ML-r2SCAN meta-GGA predicts that ordered Ba$_{0.75}$Sr$_{0.25}$Y$_2$Ge$_3$O$_{10}$ (No. 4) (temperature: 300 K) has a median free path (heat carriers) of 25.6 nm.
ML-r2SCAN meta-GGA gives BaBe(PO$_4$)Cl (No. 2) (temperature: 300 K) a median free path (heat carriers) of 7.7 nm.
ML-r²SCAN+rVV10 gives Ba$_7$In$_4$Te$_7$Pb$_3$Se$_7$O$_{19}$ (No. 2) (temperature: 300 K) a median free path (heat carriers) of 14.4 nm.
ML-r2SCAN meta-GGA gives the lutetium copper oxide Lu$_3$CuO$_5$ (No. 193) (temperature: 300 K) a median free path (heat carriers) of 43 nm.
ML-r2SCAN meta-GGA gives BaTi$_8$In$_7$CuAg$_7$S$_{32}$ (No. 2) (temperature: 300 K) a median free path (heat carriers) of 24.0 nm.
ML-r2SCAN meta-GGA predicts that the copper chromium molybdenum oxide CuCrMoO$_6$ (No. 102) (temperature: 300 K) has a median free path (heat carriers) of 25.7 nm.
ML-r2SCAN meta-GGA predicts that the mercury tungsten oxide Hg$_2$W$_2$O$_7$ (No. 38) (temperature: 300 K) has a median free path (heat carriers) of 6.3 nm.
ML-r2SCAN meta-GGA gives the lithium technetium oxide Li$_5$TcO$_6$ (No. 109) (temperature: 300 K) a median free path (heat carriers) of 15.1 nm.
ML-r2SCAN meta-GGA predicts that BiZrSbO$_6$ (No. 163) (temperature: 300 K) has a median free path (heat carriers) of 5.5 nm.
ML-r²SCAN+U predicts that BaCoO3 (P63/mmc) (at 300 K) has a median free path (heat carriers) of 22.3 nm.
ML-r²SCAN+rVV10 predicts that the magnesium zinc sulfide MgZn$_2$S$_3$ (No. 36) (temperature: 300 K) has a median free path (heat carriers) of 253 nm.
ML-r2SCAN meta-GGA gives BaCa(O2)2 (Pca21) (at 300 K) a median free path (heat carriers) of 12.5 nm.